Estimated by a model fitted to DFT

| Formula | Method | Remark | Ideal work of separation [J m-2] |
|---|---|---|---|
| RbErO2 (10-14) deposited on LiZnN (110) | ML-predicted r2SCAN+rVV10 | - | 1.1 |
| R-3m RbTmS2(0001) on I4/mmm Pr2O2Te(101) | ML-predicted r2SCAN+rVV10 | - | 1 |
| NbGa3 (112) deposited on Nb (110) | ML-predicted r2SCAN+rVV10 | - | 3.8 |
| KLuS2 (10-14) deposited on cubic CdSe (110) | ML-predicted r2SCAN+rVV10 | - | 0.5 |
| Lu (10-11) deposited on ZnTe (110) | ML-predicted r2SCAN+rVV10 | this method failed a lab check: work of separation | 1.9 |
| Cmcm VB(010) on P4/nmm PrOI(001) | ML-predicted r2SCAN+rVV10 | this method failed a lab check: work of separation | 0.7 |
| CuAu3 (100) deposited on MoB2 (10-14) | ML-predicted r2SCAN+rVV10 | - | 3 |
| Cd (10-10) deposited on Cs2S (100) | ML-predicted r2SCAN+rVV10 | this method failed a lab check: work of separation | 0.4 |